The ML-estimated highest optical phonon frequency of V$_2$CsBr$_3$O$_{13}$ is 950 cm⁻¹ at ambient temperature.
The ML-estimated thermal conductivity κ of Cs2ZrWO6 is 2.36 W/(m K) at ambient temperature.
The ML-estimated shear modulus of Au$_{0.9}$Y$_{0.1}$ is 26.0 GPa at ambient temperature.
The ML-estimated thermal conductivity κ of Cd$_{0.7}$Sr$_{0.3}$F$_2$ is 1.76 W/(m K) at ambient temperature.